Predictions of a model fitted to DFT for materials that may not exist (not calculations):

ML-DD-r2SCANH with spin-orbit coupling predicts that orthorhombic KBa<sub>3</sub>B<sub>4</sub>CN<sub>5</sub> (#63) has an estimated bandgap of 2.55 eV.
ML-r2SCAN gives rhombohedral Sr<sub>2</sub>Pt<sub>3</sub>O<sub>8</sub> (#166) an estimated bandgap of 1.21 eV.
ML-r2SCAN predicts that a (100)-oriented orthorhombic Hf<sub>4</sub>Nb<sub>3</sub>Hg<sub>9</sub>S<sub>8</sub> surface (#51) has an E<sub>surf</sub> of 0.33 J/m².
ML-r2SCAN+rVV10 gives monoclinic calcium zinc boride (Ca6ZnB) (C2/m) an estimated bandgap of 0.00 eV.
ML-r2SCAN predicts that a (100)-oriented tetragonal Mn<sub>7</sub>AlGa<sub>7</sub>Fe<sub>8</sub>Pt<sub>6</sub> surface (#123) has a work function φ of 4.53 eV.
ML-HSE06 predicts that orthorhombic Rb<sub>8</sub>Y<sub>8</sub>Te<sub>3</sub>S<sub>9</sub>O<sub>4</sub> (#31) has an estimated bandgap of 2.15 eV.
ML-r2SCAN gives orthorhombic SrNiC (#64) a room-temperature resistivity of 27.7 μΩ·cm.
ML-r2SCAN predicts that monoclinic Sr<sub>4</sub>Ca<sub>3</sub>Pt<sub>2</sub> (#12) has a bulk modulus of 20.1 GPa.
ML-HSE06 gives a (101)-oriented tetragonal Cu<sub>4</sub>HfSe<sub>4</sub> surface (#121) (from the bulk band edges) an ionization potential (IP) of 5.62 eV.
ML-r2SCAN+rVV10 gives monoclinic GeLiBr<sub>2</sub> (#8) an electron band mass of 0.37 m0.
ML-r2SCAN gives the (001) surface of YAgSn2 (P4/nmm) a work function φ of 4.37 eV.
ML-r2SCAN+rVV10 with HSE06 band edges gives SnTe(100) covered by YGa<sub>2</sub>(11-20) (remark: this method failed a lab check) an E<sub>c</sub> − E<sub>F</sub> at the interface of 0.33 eV.
ML-HSE06 gives monoclinic Lu<sub>3</sub>TaO<sub>7</sub> (#11) a clamped-ion dielectric permittivity ε(∞) of 4.03.
ML-r2SCAN+rVV10 with HSE06 band edges predicts that Pd(111) on HfO2(−111) (baddeleyite structure) has an E<sub>c</sub> − E<sub>F</sub> at the interface of 2.62 eV.
ML-r2SCAN predicts that a (001)-oriented tetragonal Au<sub>2</sub>CdO<sub>4</sub> surface (#141) has an E<sub>surf</sub> of 0.67 J/m².
ML-r2SCAN+rVV10 gives C2H6RbO6P (P21/c) a formation energy per atom of -1.29 eV per atom.
ML-r2SCAN with HSE06's shift predicts that amorphous Zr<sub>0.64</sub>Bi<sub>0.2</sub>Te<sub>0.16</sub>O<sub>1.9</sub> (remark: a learned potential made the glass; this method failed a lab check) has an estimated E<sub>g</sub> (Tauc) of 3.94 eV.
ML-r2SCAN+rVV10 predicts that tetragonal Re(CO<sub>3</sub>)<sub>2</sub> (#111) has a formation energy per atom of -1.34 eV per atom.
ML-r2SCAN predicts that Si and V on each other's sites in monoclinic Si<sub>3</sub>V<sub>4</sub>S<sub>8</sub> (#8) (charge: 0) has a formation energy of a pair of neighbouring anti-site defects of 2.08 eV.
ML-r2SCAN+rVV10 with HSE06 band edges gives the CaO(001)/Cu(111) interface an E<sub>c</sub> − E<sub>F</sub> at the interface of 2.85 eV.
ML-r2SCAN predicts that amorphous Si72Ti28 oxide (remark: a learned potential made the glass) has an estimated bandgap with tail states of 3.57 eV.
ML-HSE06 predicts that tetragonal Na<sub>2</sub>BaNpF<sub>8</sub> (#119) has an estimated bandgap of 4.12 eV.
ML-r2SCAN predicts that orthorhombic AcNiC<sub>2</sub> (#38) has a bare plasma frequency ω<sub>pl</sub> of 3.06 eV.
ML-r2SCAN gives a (331)-oriented cubic Ba<sub>3</sub>IrCd<sub>3</sub> surface (#216) an E<sub>surf</sub> of 0.46 J/m².
ML-HSE06 predicts that BaGe3Te4 (Cmmm) has a clamped-ion dielectric permittivity ε(∞) of 20.7.
ML-HSE06 on a learned potential's paths gives B migration by the interstitial mechanism in RbK2BAs2 (C2/c) (charge: 3, path: the easiest) a diffusion barrier of 0.62 eV.
ML-r2SCAN predicts that rhombohedral Y<sub>8</sub>Sc<sub>4</sub>P<sub>2</sub>NCl<sub>18</sub> (#166) has a bare plasma frequency ω<sub>pl</sub> of 1.15 eV.
ML-r2SCAN predicts that Fe3Be2Si3 (P4/mmm) has a shear modulus G of 165 GPa.
ML-r2SCAN+rVV10 gives the N-terminated Ti<sub>3</sub>AlN(001)/Rh(111) interface (remark: this method failed a lab check) an interface separation energy of 4.46 J/m².
ML-r2SCAN predicts that a crystalline V<sub>3</sub>Hf gate electrode on a-ZrO<sub>2</sub> (remark: a learned potential made the glass) has an unrelaxed work of separation of 4.40 J/m².
ML-r2SCAN+rVV10 predicts that BL IPS<sub>3</sub> (remark: this method failed a lab check) has a separation energy per unit area of 0.203 J/m².
ML-HSE06 predicts that amorphous Sr<sub>0.47</sub>Y<sub>0.29</sub>Si<sub>0.24</sub>O<sub>1.385</sub> (remark: a learned potential made the glass) has an estimated bandgap with tail states of 4.82 eV.